Estimated by a model fitted to DFT

| compound | method | remark | result |
|---|---|---|---|
| Pm-3m LaPd3(111) on P63/mmc MnBi(10-10) | ML-predicted r2SCAN+rVV10 | - | work of separation per unit area 1.69 J m⁻² |
| Fd-3m HfMo2(100)/P2_1/m ZrTe3(001) stack | ML-predicted r2SCAN+rVV10 | - | work of separation per unit area 2.34 J m⁻² |
| Fddd TiSi2(010)/I4/mcm W5Si3(110) stack | ML-predicted r2SCAN+rVV10 | - | work of separation per unit area 3.75 J m⁻² |
| Al(111) coating on Ti-terminated 312 MAX-structured Ti3AlC2(0001) | ML-predicted r2SCAN+rVV10 | this method has passed no lab check, and failed one on pairs that react | interface separation energy 3.68 J m⁻² |
| Ti(0001) coating on TiO2(100) (rutile type) | ML-predicted r2SCAN+rVV10 | this method failed a lab check: a work of adhesion's change between two substrates | interface separation energy 3.29 J m⁻² |
| P-6m2 NbN(10-10)/R-3 CaSnO3(01-12) stack | ML-predicted r2SCAN+rVV10 | this method failed a lab check: work of separation | work of separation per unit area 1.48 J m⁻² |
| Fm-3m HoAs(100)/Fm-3m TiC(100) stack | ML-predicted r2SCAN+rVV10 | - | work of separation per unit area 1.18 J m⁻² |
| C2 Ni5Ge3(100)/F-43m BP(110) stack | ML-predicted r2SCAN+rVV10 | this method failed a lab check: work of separation | work of separation per unit area 2.52 J m⁻² |
| Pm-3m NbO(110)/Pnnm CaCl2(110) stack | ML-predicted r2SCAN+rVV10 | this method failed a lab check: work of separation | work of separation per unit area 0.92 J m⁻² |
| P-31c Ti3O(0001)/Pm-3m TbZn(111) stack | ML-predicted r2SCAN+rVV10 | - | work of separation per unit area 3.33 J m⁻² |
| P-3m1 CaI2(0001) on R-3m KDyS2(10-14) | ML-predicted r2SCAN+rVV10 | - | work of separation per unit area 0.21 J m⁻² |
| Pm-3m TmIn3(111)/P6_3/mmc Os(10-11) stack | ML-predicted r2SCAN+rVV10 | - | work of separation per unit area 3.68 J m⁻² |
| Fm-3m K2Te(111)/I4/mcm Ba3SiO5(110) stack | ML-predicted r2SCAN+rVV10 | - | work of separation per unit area 0.72 J m⁻² |
| P4/mmm MnPt(110) on Fm-3m CsH(110) | ML-predicted r2SCAN+rVV10 | this method failed a lab check: work of separation | work of separation per unit area 1.1 J m⁻² |
| P-6m2 MoC(10-10)/Pm-3m LaPd3(110) stack | ML-predicted r2SCAN+rVV10 | - | work of separation per unit area 3.62 J m⁻² |
| Pm-3m HfIr3(100)/R-3m NaInS2(10-14) stack | ML-predicted r2SCAN+rVV10 | this method failed a lab check: work of separation | work of separation per unit area 2.05 J m⁻² |
| Ba(110) coating on Ga2O3(010) (β-gallia type) | ML-predicted r2SCAN+rVV10 | this method failed a lab check: a work of adhesion's change between two substrates | interface separation energy 2.81 J m⁻² |
| P63/mmc Ti3SiC2(0001) on Pnma HfSi(001) | ML-predicted r2SCAN+rVV10 | - | work of separation per unit area 3.53 J m⁻² |
| P2_12_12 Pd7Se4(010)/Pm-3m MgPd(110) stack | ML-predicted r2SCAN+rVV10 | - | work of separation per unit area 2.13 J m⁻² |
| Pnma NaMgF3(001)/Pm-3m SrTiO3(110) stack | ML-predicted r2SCAN+rVV10 | - | work of separation per unit area 2.08 J m⁻² |
| P213 RhSi(111) on P-3m1 HfSe2(0001) | ML-predicted r2SCAN+rVV10 | this method failed a lab check: work of separation | work of separation per unit area 1.33 J m⁻² |
| Cmcm YSi(111)/Cmcm LaRh(010) stack | ML-predicted r2SCAN+rVV10 | - | work of separation per unit area 1.7 J m⁻² |
| Fe(110) coating on anti-CdI2-structured Ta2C(01−11) | ML-predicted r2SCAN+rVV10 | this method has passed no lab check, and failed one on pairs that react | interface separation energy 4.34 J m⁻² |
| R-3m MgAl2Se4(0001) on C2/c LaNbO4(22-1) | ML-predicted r2SCAN+rVV10 | - | work of separation per unit area 0.58 J m⁻² |